Estimates for ideal, clean interfaces

According to ML-predicted r2SCAN+rVV10, cubic ScPtSb(100) with a hexagonal BN(0001) overlayer has a work of separation of 0.35 J/m².